A fitted model's guesses (not first-principles results):

ML-DFT (r2SCAN) run on Cs₈LaBi₇Te₁₆ (Cmcm), temperature: 300 finished: average lattice thermal conductivity κ_L at 300 K without isotope scattering (Boltzmann transport equation, r2SCAN) = 0.4 W/m-K
ML-DFT (r2SCAN) run on LiLa(SiO₃)₂ (C2/c) (remark: without LO-TO splitting) finished: highest optical phonon frequency at Γ = 1067 cm⁻¹
ML-hybrid DFT (HSE06) run on RuSe₂ (Pnnm) finished: optical dielectric constant = 14
ML-DFT (r2SCAN) run on Si₀.₅₇Y₀.₃₂Ta₀.₁₁O₁.₈₉₅ glass (remark: a learned potential made the glass) finished: estimated band gap E_g including band-tail states = 4.3 eV
ML-r2SCAN+rVV10 run on two-layer InSI slab (remark: this method failed a lab check) finished: separation work = 0.21 J m-2
ML-DFT (r2SCAN) run on Sc₂W₃Os (R3̄m), (011̄5) surface plane finished: surface formation energy = 2.8 J m-2
ML-HSE06 + SOC run on In0.5Ga0.5As/Zn0.625Mg0.375Se on GaAs(001) (remark: this method failed a lab check) finished: conduction band discontinuity ΔE_c (positive if higher in Zn₀.₆₂₅Mg₀.₃₇₅Se) = 0.6 eV
ML-HSE06 + SOC run on Ga₀.₄₃₇₅Al₀.₅₆₂₅As/Ga₀.₆₂₅In₀.₃₇₅P heterojunction on GaAs(001) (remark: this method failed a lab check) finished: conduction band discontinuity ΔE_c (positive if higher in In₀.₃₇₅Ga₀.₆₂₅P) = -0.1 eV